Q: What does ML-r2SCAN meta-GGA give for Zn3In12Hg9Sb2 [I4mm]?
A: The shear modulus is 8.9 GPa.

Task: estimate the ML-r²SCAN+rVV10 with HSE06 band edges result for PdSb2(100) (Pa-3) on Bi4Te3(10-14) (R-3m) (remark: this method failed a lab check).
Answer: n-type Schottky barrier height 0.19 eV

Q: What does ML-r²SCAN with HSE06 band edges give for phosphorus on the silicon site in Ag4CdSi2S7 [Cc] (remark: further charges may be stable)?
A: The (0/+) donor level above the valence band is 1.42 eV.

Task: estimate the ML-r2SCAN meta-GGA result for Si(111) contacted by CoAs, with interfacial S.
Answer: areal energy density of the interface 0.53 J/m^2

Q: What does ML-r2SCAN meta-GGA give for C12H18O2 [P-1]?
A: The hole effective mass is 7.4 m₀.

Q: What does an ML model of a dielectric-dependent hybrid + SOC give for the interface of β-Al0.5In0.25Ga1.25O3 with β-In0.25Al0.75GaO3 (substrate: β-AlIn0.5Ga0.5O3(001)) (remark: this method failed a lab check)?
A: The conduction band discontinuity ΔEc (positive if higher in β-Al0.75In0.25GaO3) is 0.23 eV.

Q: What does ML-r²SCAN+rVV10 give for a film of PtCoO2(0001) (R-3m) on CoSn2(100) (I4/mcm) (remark: this method failed a lab check)?
A: The interfacial work of separation is 4.22 J/m^2.

Q: What does ML-r2SCAN meta-GGA give for amorphous Co75B10Ta15 (remark: a learned potential made the glass)?
A: The ρ is 10.65 g cm⁻³.